All results below come from a machine-learned surrogate that estimates what the named method would give; none is a calculation or measurement. Some random noise has been added.

We report the ML-r²SCAN interfacial segregation energy for TiAl2 on Si(100) with interstitial copper at the interface (remark: an idealized interface) as -1.16 eV.
System: the Bi(0001)/molybdenum disilicide-structured MoSi2(110) interface after the addition of 4.0 atoms/nm² of nitrogen (remark: this method has passed no lab check, and failed one on pairs that react); functional: ML-r2SCAN+rVV10; work of separation after relaxation: about 0.9 J m⁻².
The ML-HSE06 result for the binding energy (positive if they attract) (between neutral defects) of Be on Ge's site next to Y on Si's site in zinc-blende SiGe (F-43m, an ordered alloy) is 1.8 eV.
[ML-r²SCAN] The segregation energy (best interface site versus semiconductor bulk, negative values favour pile-up) for the C_i defect at the plane of contact between a-Sc0.9Al0.1O1.5 and Si(100) (remark: an idealized interface; a learned potential made the glass) is about -1.7 eV.
For the binding energy Eb (energy released on pairing) for neutral defects of a Se substitutional adjacent to Hf in an interstitial position (Se_C–Hfᵢ) in diamond (C), ML-HSE06 yields about 0.6 eV.
If ML-r²SCAN is used for Au(111) on C40-structured NbSi2(11-21) with 4.3 fluorine atoms per square nanometre between them (remark: not checked against measurements), the resulting relaxed adhesion energy (work per area to split the interface, minimized over which surface keeps the impurity) is 1.12 J m⁻².
The entry for the Ir(111)/wurtzite-structured ZnO(10-10) junction incorporating an amount of sulfur equivalent to 0.56 ML (remark: this method failed a lab check: a work of adhesion's change between two substrates) records the ML-r2SCAN+rVV10 separation energy per unit area (after relaxation, impurity kept on the side that minimizes the energy) as about 0.5 J m⁻².
The ML-HSE06 prediction for the E_b (neutral defects, positive if bound) of a defect pair of an interstitial zinc atom and an interstitial ruthenium atom in cubic diindium trioxide is 0.2 eV.
Evaluating the association energy (neutral defects, positive = bound) for lanthanum at the indium position complexed with a molybdenum interstitial defect in zinc-blende InP with ML-HSE06 gives 0.7 eV.
Property: interstitial trapping energy (energy before capture minus energy after, neutral charge states throughout); system: the complex formed when an extra lithium atom between lattice sites joins a vacancy with two In on neighbouring lattice sites in diamond-cubic germanium; ML-HSE06 value: 1.27 eV.
As for substitutional selenium on the Si site sitting between the TiCu2Al film and the Si(111) surface (remark: an idealized interface), the best-site segregation energy with ML-r²SCAN comes out at -2.7 eV.
System: zinc at a substitutional site neighboring hydrogen at an interstitial site in diamond-cubic Ge (Fd-3m); functional: ML-HSE06; binding energy E_b (positive means attraction) for neutral pair from neutral constituents: 1.55 eV.
The table lists the ML-HSE06 E<sub>b</sub> (positive means attraction) for neutral defects for Be on Zn's site next to interstitial Ti in ZnTe (F-43m) as 1.1 eV.
Method: ML-r2SCAN+rVV10; property: interfacial work of separation; structure: Ag(111)/TaN-terminated ε-Fe2N-structured Ta2N(-12-11) with hydrogen at an areal density of 10.8 nm^-2 between film and substrate (remark: this method has passed no lab check, and failed one on pairs that react); value: 1.28 J m⁻².
